{"compound": "In0.25Al0.75As/Zn0.625Mg0.375Se0.1875Te0.8125 on In0.8125Ga0.1875As0.3125P0.6875(110)", "method": "ML-HSE06 with spin–orbit coupling", "remark": "this method failed a lab check", "hole barrier from the first layer into the second [eV]": -0.07}
{"compound": "(001)-oriented Sr3ZrSc6Ta2N4 surface", "space_group": "Cmce", "method": "ML-r2SCAN meta-GGA", "surface energy [J/m²]": 0.42}
{"compound": "Fm-3m Au(100) on F-43m InP(100), fit 3", "method": "ML-r2SCAN+rVV10 with HSE06 band edges", "remark": "this method failed a lab check", "electron barrier [eV]": 0.57}
{"compound": "In0.8125Al0.1875As0.625P0.375–Al0.625In0.375As heterointerface on GaSb(001)", "method": "ML-HSE06 with spin–orbit coupling", "remark": "this method failed a lab check", "electron barrier from the first layer into the second [eV]": 0.38}
{"compound": "Ta6Mn5Cr", "space_group": "Immm", "method": "ML-r2SCAN meta-GGA", "energy of formation [eV per atom]": -0.08}
{"compound": "(211)-oriented TaNb2W3 surface", "space_group": "P4/mmm", "method": "ML-r2SCAN meta-GGA", "work function [eV]": 4.00}
{"compound": "CaSc2S4", "space_group": "Pnma", "system": "Cr on the Ca site", "method": "ML-r2SCAN with HSE06 band edges", "remark": "further charges may be stable", "transition level above valence band (0/-1) [eV]": 1.84}
{"compound": "Ba2Cu2US5", "space_group": "C2/m", "method": "ML-r2SCAN meta-GGA", "hole mass [m_e]": 2.01}
{"compound": "La2ZnInBi4", "space_group": "P4/mmm", "system": "(221) surface", "method": "ML-r2SCAN+rVV10", "surface energy [J/m²]": 0.67}
{"compound": "LaTmO2Te", "space_group": "I4mm", "method": "ML-r2SCANh", "remark": "4f levels left out", "estimated band gap [eV]": 2.52}
{"compound": "Ca8Ge3PbO16", "space_group": "Pbcm", "method": "ML-r2SCAN+rVV10", "energy of formation [eV per atom]": -2.72}
{"compound": "(10-11)-oriented MoCu3 surface", "space_group": "P-6m2", "method": "ML-DFT-LDA", "surface energy [J/m²]": 2.29}
{"compound": "Ca2Ga2O2Te3", "space_group": "P-3m1", "method": "ML-r2SCAN meta-GGA", "shear modulus [GPa]": 16.3}
{"compound": "Li2(NH3)2Te", "space_group": "P-3m1", "method": "ML-r2SCANh", "estimated band gap [eV]": 2.75}
{"compound": "Pm-3m PrCd(100) on P-43m Cu3NbS4(100)", "method": "ML-r2SCAN+rVV10 with HSE06 band edges", "remark": "this method failed a lab check; 4f levels left out", "electron barrier [eV]": 0.73}
{"compound": "tin", "space_group": "I4_1/amd", "system": "S in dilute solid solution", "method": "ML-r2SCAN meta-GGA", "heat of solution from its element [eV]": 0.02}